Surrogate-model predictions

| crystal | functional | remark | work of separation [J/m²] |
|---|---|---|---|
| ZrB2 (11-20) [P6/mmm] on TaN (10-11) [P-6m2] | surrogate r²SCAN+rVV10 | - | 4.09 |
| TiN (100) [Fm-3m] on PbS (110) [Fm-3m] | surrogate r²SCAN+rVV10 | this method failed a lab check: work of separation | 0.91 |
| Sn (101) [I4_1/amd] on LaSn3 (100) [Pm-3m] | surrogate r²SCAN+rVV10 | - | 1.34 |
| ErMg (111) [Pm-3m] on Ti2InN (0001) [P6_3/mmc] | surrogate r²SCAN+rVV10 | - | 3.3 |
| Fm-3m Ag(110) on P4132 Nb3Al2C(110) | surrogate r²SCAN+rVV10 | - | 2.8 |
| Cu3Au(111) on Pd2Si(0001) (Fe2P structure) | surrogate r²SCAN+rVV10 | this method has passed no lab check, and failed one on pairs that react | 2.71 |
| P4/nmm SmSF(001) on P-3m1 CaI2(0001) | surrogate r²SCAN+rVV10 | - | 0.18 |
| K3OI (110) [Pm-3m] on BaI2 (100) [Pnma] | surrogate r²SCAN+rVV10 | - | 0.25 |
| SrHfO3 (010) [Pnma] on Sr2In2O5 (100) [Ima2] | surrogate r²SCAN+rVV10 | - | 2.17 |
| BP (110) [F-43m] on Bi2Te3 (0001) [R-3m] | surrogate r²SCAN+rVV10 | - | 0.32 |
| Fd-3m LaPt2(111) on Pm-3m TmMg(110) | surrogate r²SCAN+rVV10 | - | 2.68 |
| Cd (10-10) [P6_3/mmc] on FeAl6 (001) [Cmcm] | surrogate r²SCAN+rVV10 | - | 1.72 |